Output of a DFT surrogate for known or invented materials:

At the ML-r2SCAN meta-GGA level, Ti0.54Si0.3La0.16O1.92 glass (remark: a learned potential made the glass) shows a predicted band gap including tail states of 3.10 eV.
According to ML-r2SCAN meta-GGA, amorphous SiO2/HfO2 with a mixed-oxide dipole layer (75% Sn, 25% Pr) (remark: a learned potential made the glass; this method failed a lab check; the HfO2 is largely crystalline) has a ΔVT of -0.182 V.
According to ML-r2SCAN+rVV10, monoclinic ScMoO4(O2) in C2/c has a formation energy per atom of -2.22 eV per atom.
According to ML-RPBE, orthorhombic Sc5Ge4(012) surface in Pnma has an energy of hydrogen adsorption with the revised Perdew–Burke–Ernzerhof (RPBE) functional of -0.83 eV.